* tetragonal Ti₂Co₂Pt₂NiAl in P4̄m2: ML-r2SCAN bulk modulus under hydrostatic loading 201 GPa
* NbVWRu in F-43m: ML-r2SCAN intensity reflection coefficient at 650 nm 65.0 %
* monoclinic CaMgAlTc₂Ir₂Au in C2: ML-r2SCAN longitudinal sound velocity 4.38 km/s
* rhombohedral Cs₄Na₃KH₈ in R3̄m: ML-r²SCAN+SOC conduction-band spin splitting Δc 0.0 meV
* triclinic Mn₃Nb₂Ni₁₂Ir₆Au₆ in P1̄: ML-r2SCAN transport spin polarisation 31 %
* LaAsO4 in I41/a: ML-r2SCAN effective mass of holes in the c direction 6.4 m0
* junction between AlP and In₀.₇₅Ga₀.₂₅As₀.₃₁₂₅P₀.₆₈₇₅, (001) orientation, at the in-plane lattice constant of GaAs: ML-HSE06+SOC estimated Eg(AlP) 1.88 eV
* monoclinic NiAsSe in P2₁/c: ML-r2SCAN Fermi-level density of states 0.527 per eV per atom
* orthorhombic MgP in Pmn2₁: ML-r2SCAN largest longitudinal open-circuit electric field per unit uniaxial stress 33 mV m/N
* ZrPtGa in Pmma: ML-r2SCAN formation energy with SOC -1.01 eV per atom
* monoclinic Ti₂(AsO₄)₂(SeO₄) in Cc: ML-r2SCAN atomization energy per atom 4.87 eV per atom
* tetragonal PtGeBi in I4mm: ML-r2SCAN Young's modulus 61 GPa